Estimates for ideal, clean interfaces

* Cs<sub>2</sub>GeF<sub>6</sub>(111) [Fm-3m]/Rb<sub>2</sub>Se(111) [Fm-3m] stack: ML-estimated r2SCAN+rVV10 work of separation 0.2 J/m²